Predictions of a model fitted to DFT for real and hypothetical materials

Task: estimate the ML-r²SCAN result for a neutral missing Ag atom in ScNiAg$_{2}$ [Cmcm] (Ag-rich chemical potentials).
Answer: formation energy E$_{f}$ 0.95 eV

Q: What does ML-r²SCAN give for a neutral S vacancy in LiCaYS3 [C2/m] (S-rich)?
A: The formation energy E$_{f}$ is 4.78 eV.

Q: What does ML-r²SCAN give for a neutral N vacancy in Zn3Sc4N8 [R-3m] (N-rich)?
A: The formation energy E$_{f}$ is -0.72 eV.

Q: What does ML-r2SCAN+U give for a neutral missing Li atom in β′-LiNiPO$_{4}$ (Li-rich chemical potentials)?
A: The formation energy E$_{f}$ is 5.04 eV.

Q: What does ML-r²SCAN give for a neutral missing Ti atom in CuZnTi(AsO$_{4}$)$_{3}$ [I4mm] (Ti-rich chemical potentials)?
A: The formation energy E$_{f}$ is 14.79 eV.

Q: What does ML-r2SCAN+rVV10 give for a neutral missing Li atom in Na$_{4}$Li$_{2}$FeCl$_{8}$ [I4/mmm] (Li-rich chemical potentials)?
A: The formation energy E$_{f}$ is 3.26 eV.

Q: What does ML-r2SCAN+rVV10 give for a neutral missing As atom in MgZr$_{2}$As$_{4}$ [Cmcm] (As-rich chemical potentials)?
A: The formation energy E$_{f}$ is 1.10 eV.

Task: estimate the ML-r²SCAN result for a neutral missing Tl atom in TlY$_{3}$F$_{10}$ [Fm$\bar{3}$m] (Tl-rich chemical potentials).
Answer: formation energy E$_{f}$ 3.54 eV

Task: estimate the ML-r²SCAN result for a neutral missing Pd atom in Ag$_{19}$Os$_{25}$Pd$_{11}$ [I4] (Pd-rich chemical potentials).
Answer: formation energy E$_{f}$ 0.99 eV

Task: estimate the ML-r²SCAN result for a neutral missing Bi atom in Rb$_{4}$Ba$_{4}$Bi$_{4}$HfSn$_{3}$O$_{24}$ [I$\bar{4}$2m] (Bi-rich chemical potentials).
Answer: formation energy E$_{f}$ 8.72 eV

Task: estimate the ML-r²SCAN result for a neutral missing Sb atom in CrCu$_{2}$Sb$_{3}$Pt$_{18}$ [I$\bar{4}$] (Sb-rich chemical potentials).
Answer: formation energy E$_{f}$ 2.48 eV

Task: estimate the ML-r²SCAN result for a neutral missing Cu atom in Pr$_{2}$CuFe [P4/mmm] (Cu-rich chemical potentials).
Answer: formation energy E$_{f}$ 0.39 eV

Task: estimate the ML-r2SCAN+rVV10 result for a neutral missing N atom in Y$_{3}$Mg$_{4}$Cr$_{2}$SeN$_{9}$ [P1] (N-rich chemical potentials).
Answer: formation energy E$_{f}$ 1.54 eV

Q: What does ML-r2SCAN+U give for a neutral O vacancy in Fe4O3(AsO4)2 [P-1] (O-rich)?
A: The formation energy E$_{f}$ is 2.38 eV.

Task: estimate the ML-r²SCAN result for a neutral missing Ag atom in C$_{14}$H$_{8}$Ag$_{2}$N$_{8}$ [P$\bar{1}$] (Ag-rich chemical potentials).
Answer: formation energy E$_{f}$ 1.46 eV

Task: estimate the ML-r²SCAN result for a neutral Ti vacancy in Ti4FeIr5 [P4/mmm] (Ti-rich).
Answer: formation energy E$_{f}$ 2.26 eV

Task: estimate the ML-r²SCAN result for a neutral missing Cu atom in CuBO$_{2}$ [P6$_{3}$/mmc] (Cu-rich chemical potentials).
Answer: formation energy E$_{f}$ 0.03 eV

Q: What does ML-r²SCAN give for a neutral Mg vacancy in Mg2SrSi2 [C2/m] (Mg-rich)?
A: The formation energy E$_{f}$ is 1.12 eV.

Q: What does ML-r²SCAN give for a neutral missing Au atom in Ta$_{2}$Au$_{2}$Si$_{3}$ [Cmcm] (Au-rich chemical potentials)?
A: The formation energy E$_{f}$ is 0.14 eV.

Q: What does ML-r²SCAN give for a neutral missing In atom in In$_{2}$Cu$_{6}$TeO$_{7}$ [Cm] (In-rich chemical potentials)?
A: The formation energy E$_{f}$ is 3.00 eV.

Q: What does ML-r²SCAN give for a neutral missing Ag atom in La$_{6}$Ag$_{3}$Pd [P2$_{1}$/m] (Ag-rich chemical potentials)?
A: The formation energy E$_{f}$ is 0.96 eV.

Task: estimate the ML-r²SCAN result for a neutral missing Pd atom in BaPdTl [P$\bar{6}$2m] (Pd-rich chemical potentials).
Answer: formation energy E$_{f}$ 0.81 eV

Q: What does ML-r²SCAN give for a neutral Ru vacancy in Mo5Ru22 [Fdd2] (Ru-rich)?
A: The formation energy E$_{f}$ is 2.21 eV.

Task: estimate the ML-r²SCAN result for a neutral missing Ti atom in Na$_{3}$Ti$_{4}$Co$_{3}$O$_{7}$ [C2/m] (Ti-rich chemical potentials).
Answer: formation energy E$_{f}$ 3.32 eV

Q: What does ML-r²SCAN give for a neutral W vacancy in W7Ta6B8 [Pm] (W-rich)?
A: The formation energy E$_{f}$ is 1.95 eV.

Q: What does ML-r²SCAN give for a neutral missing vanadium atom in NbVAl [Imma] (V-rich chemical potentials)?
A: The formation energy E$_{f}$ is 2.44 eV.

Task: estimate the ML-r²SCAN result for a neutral missing Cu atom in CuTiOSe [P4/nmm] (Cu-rich chemical potentials).
Answer: formation energy E$_{f}$ -0.52 eV

Task: estimate the ML-r²SCAN result for a neutral missing S atom in La$_{3}$AlVS$_{7}$ [P6$_{3}$] (S-rich chemical potentials).
Answer: formation energy E$_{f}$ 4.06 eV

Q: What does ML-r²SCAN give for a neutral missing O atom in Y$_{2}$AlO$_{4}$ [I4/mmm] (O-rich chemical potentials)?
A: The formation energy E$_{f}$ is 6.12 eV.

Q: What does ML-r2SCAN+U give for a neutral Ni vacancy in NiGa2GeO6 [C2/c] (Ni-rich)?
A: The formation energy E$_{f}$ is 5.30 eV.

Task: estimate the ML-r²SCAN result for a neutral missing Ba atom in Ba$_{5}$V$_{4}$O$_{15}$ [P$\bar{3}$m1] (Ba-rich chemical potentials).
Answer: formation energy E$_{f}$ 9.62 eV

Q: What does ML-r2SCAN+rVV10 give for a neutral missing Tl atom in TlCeTe$_{2}$ [R$\bar{3}$m] (Tl-rich chemical potentials)?
A: The formation energy E$_{f}$ is 0.84 eV.